Neural-network predictions for materials that may not exist (not first-principles results).

orthorhombic dipotassium monoxide (K2O) (space group Pnma) | ML-HSE06 | optical permittivity ε_opt: 2.87
rhombohedral MnSn3O8 (space group R-3m) | ML-r2SCAN+rVV10 and HSE06 | optical permittivity ε_opt: 4.30
rhombohedral ScAl7In7GaO24 (space group R-3) | ML-HSE06 | optical permittivity ε_opt: 3.67
monoclinic Pb2(SeO4)F2 (space group C2/c) | ML-r2SCAN | optical permittivity ε_opt: 3.73
orthorhombic Na3MgAlSeF12 (space group Pmn21) | ML-r2SCAN+U and HSE06 | optical permittivity ε_opt: 2.00
triclinic Sc2Zn2Ga2TeSeS6 (space group P-1) | ML-HSE06 | optical permittivity ε_opt: 6.01
orthorhombic KHfS3 (space group Pnma) | ML-PBEsol+U, on the structure from r2SCAN | optical permittivity ε_opt: 5.93
monoclinic SrZr(PO4)2 (space group C2/m) | ML-r2SCAN | optical permittivity ε_opt: 2.89